## Na$_3$BP$_2$ (P2$_1$/c), Ni incorporated on the Na sublattice (NiNa)
ML-HSE06 results
remark: further charges may be stable
charge-state transition level (+/0) referenced to the VBM: 0.8 eV

## Sr2ZrTiO6 (Fm-3m), Sr migration by the vacancy mechanism, charge: 2, path: the easiest
ML-r²SCAN on a learned potential's paths results
migration barrier: 3.8 eV

## monolayer WSSe (S side down) on Hf(0001)
ML-r²SCAN+rVV10 with HSE06 band edges results
remark: this method failed a lab check
φ$_{Bn}$: 0.8 eV

## In$_{63}$Cu (Fmm2)
ML-r2SCAN results
bulk modulus K: 41 GPa